formula & space group & functional & states at the Fermi level [per eV per atom] \\
\hline
Al3CuSn2PRu5 & Pbam & ML-r²SCAN & 0.317 \\